{"formula": "O2 Sr1 Zn1", "sg": "P3121", "xc": "ML-HSEsol", "high-frequency dielectric constant": 3.37}
{"formula": "Al1 Gd3 O6", "sg": "P-1", "xc": "ML-DFT-HSE06", "high-frequency dielectric constant": 3.63}
{"formula": "Br1 O12 Sr5 V3", "sg": "P21", "xc": "ML-DFT-r2SCAN", "high-frequency dielectric constant": 3.27}
{"formula": "NaIn2SbTe2S4", "sg": "I4/mcm", "xc": "ML-DFT-r2SCAN", "r2SCAN high-frequency relative permittivity": 8.0}
{"formula": "S1 Se1 Y1", "sg": "P21/c", "xc": "ML-DFT-r2SCAN", "r2SCAN high-frequency relative permittivity": 11.5}
{"formula": "Ba1 Ge4 Ni2 O6 S6 Sr1", "sg": "C2/c", "xc": "ML-DFT-HSE06", "high-frequency dielectric constant": 4.05}
{"formula": "Ag1 Ga1 S2", "sg": "I-42d", "xc": "ML-DFT-HSE06", "high-frequency dielectric constant": 5.78}
{"formula": "Ca1 Co1 F6 Sr1", "sg": "P-31c", "xc": "ML-DFT-HSE06", "high-frequency dielectric constant": 2.06}